All values below are estimates from a machine-learned model of what the named method would give, not calculations or measurements. Some random noise has been added.

In this work, the binding energy (positive if they attract) (between neutral defects) for the Zn_{Si}–Cr_{i} center in diamond cubic Si (No. 227) at the ML-HSE06 level is 2.23 eV.
The table lists the ML-HSE06 E_bind (neutral defects, positive if bound) for interstitial Fe neighboring a substitutional Mo atom in silicon-I as 2.1 eV.
The entry for the Mn_Si-Nb_Ge complex in zinc-blende SiGe (alloy with ordered site occupancy) records the ML-HSE06 binding energy (positive if they attract) (between neutral defects) as 2.76 eV.
The capture energy (drop in energy on adding one neutral interstitial to the neutral cluster) obtained with ML-HSE06 for the AlV complex in silicon after capturing an extra N atom between lattice sites is about 4.0 eV.
The table lists the ML-HSE06 binding energy (energy released on pairing) for neutral pair from neutral constituents for Cu on Si's site next to interstitial Mn in diamond cubic Si (Fd-3m) as 2.4 eV.
[ML-HSE06] The E_b for neutral defects (isolated defects minus complex) for the manganese interstitial next to a fluorine atom occupying a silicon lattice site in zinc blende Si0.5Ge0.5 (an ordered alloy) is 2.10 eV.
Modelling the Si2V cluster in diamond-cubic Ge (Fd-3m) after capturing a single Cu interstitial with ML-HSE06, one finds that the sequential binding energy (energy with which the preformed neutral cluster holds one further neutral interstitial) is 3.82 eV.
Checked the ML-HSE06 interstitial binding energy (relative to the existing neutral cluster and a distant neutral interstitial, positive if bound) for an extra Na atom between lattice sites added to a monovacancy with four Bi substituted in its first shell in diamond-cubic germanium and got 0.7 eV.
The ML-HSE06 number for the pair binding energy for neutral pair from neutral constituents (energy released on pairing) of the Te-W pair (Te_Ge–W_i) in diamond-cubic Ge (Fd-3m) is about 0.57 eV.
Going by ML-HSE06, the association energy for neutral pair from neutral constituents (isolated defects minus complex) for Nb on Si's site next to W on Si's site in zinc-blende SiGe (F-43m, an ordered alloy) should be 2.1 eV.
